Task: estimate the ML-HSE06+SOC result for Au₀.₁₂₅Ge₀.₈₇₅/Si₀.₂₈₁₂₅Ge₀.₇₁₈₇₅ on Si(110) (remark: this method failed a lab check).
Answer: hole barrier from the first layer into the second 0.43 eV